rhombohedral NaFe3In6Si6O30B3F (R3m), fluorine vacancy hopping, ion charge: -1, path: the easiest | ML-r2SCAN+U on a learned potential's paths | migration energy: 4.25 eV
stack of two ZnSO3(H2O) monolayers | ML-r2SCAN+rVV10 (remark: this method failed a lab check) | W_sep: 0.365 J/m^2
monoclinic Ga4CdSb4Te (P21/c) | ML-r2SCAN+rVV10 | mh*: 0.314 mₑ
CaGa5Si3 (P4/nmm), (201) surface | ML-RPBE | RPBE adsorption energy of N: -0.08 eV